Approximate values from a learned model for known or invented materials (not first-principles results):

Crystal & Symmetry & Functional & Reflectance (450 nm) [%] \\
\hline
Ag12AuAl3 & P4/mmm & ML-r2SCAN & 68.4 \\
Sr-Cu-Co-Pt compound Sr$_2$CuCo$_3$Pt$_4$ & No. 115 & ML-r2SCAN & 51.7 \\
Ba$_8$GaGe$_2$ (barium gallium germanide) & No. 55 & ML-r2SCAN & 45.9 \\
Zr-Cu-Ni-Pt compound ZrCu$_4$Ni$_{10}$Pt & No. 5 & ML-r2SCAN & 58.2 \\
LaSrW₄ & F4̄3m & ML-r2SCAN & 56.2 \\
Sn$_2$RuSc$_3$LaSr & No. 123 & ML-r2SCAN & 46.1 \\
Ti-V-Ni compound Ti$_6$VNi$_5$ & No. 10 & ML-r2SCAN & 49.5 \\
Au$_3$InSb$_2$ (gold indium antimonide) & No. 63 & ML-r2SCAN & 68.6 \\
Ag$_2$F (silver fluoride) & No. 164 & ML-r2SCAN & 21.1 \\
BaGaRuAs$_2$ (barium gallium ruthenium arsenide) & No. 119 & ML-r2SCAN & 38.7 \\
Ir$_4$Cu$_3$Ga$_{12}$AlMn$_2$ & No. 187 & ML-r2SCAN & 52.0 \\
Nb3Pd7Te2 & Immm & ML-r2SCAN & 52.4 \\
NiAg5 & Amm2 & ML-r2SCAN & 64.5 \\
CaLaNi$_2$Ge$_2$Ir & No. 123 & ML-r2SCAN & 43.3 \\
AgRuTe$_4$ (silver ruthenium telluride) & No. 10 & ML-r2SCAN & 51.3 \\
Li$_6$Ho$_5$Te$_2$Pt$_3$Au$_2$ & No. 156 & ML-r2SCAN & 31.5 \\
La-In-Ga compound La$_2$In$_6$Ga$_3$ & No. 189 & ML-r2SCAN & 64.3 \\
Pd-Pt-Cu compound Pd$_3$Pt$_2$Cu$_3$ & No. 71 & ML-r2SCAN & 61.5 \\
W-Fe-Ir compound WFeIr$_6$ & No. 123 & ML-r2SCAN & 66.9 \\
Pt$_2$Al$_3$Si (platinum aluminum silicide) & No. 224 & ML-r2SCAN & 32.4 \\
Sc3Si3HfTe8 & R-3m & ML-r2SCAN+rVV10 & 43.0 \\
Ba6Zn8Ag9Pd & R-3 & ML-r2SCAN & 58.1 \\
AgGa$_3$Sb$_3$ (silver gallium antimonide) & No. 176 & ML-r2SCAN & 60.4 \\
Sn$_5$BiTe$_5$ (tin bismuth telluride) & No. 12 & ML-r2SCAN+rVV10 & 70.4 \\
Mg-Rh-Mn compound MgRhMn & No. 62 & ML-r2SCAN & 53.9 \\
C$_2$Co$_3$Si & No. 194 & ML-r2SCAN & 46.5 \\
La$_5$Sb$_2$NSe & No. 123 & ML-r2SCAN+rVV10 & 32.5 \\
Mn-Ag-Zn compound MnAgZn$_4$ & No. 123 & ML-r2SCAN & 63.0 \\
Mg2Ni & I4/mcm & ML-r2SCAN & 59.9 \\
Ta-Al-Zn compound Ta$_2$AlZn & No. 123 & ML-r2SCAN & 48.7 \\
BaHg12GeBi4Sb4 & Amm2 & ML-r2SCAN+rVV10 & 63.4 \\
Sm3MgO & Cmcm & ML-r2SCAN & 50.7 \\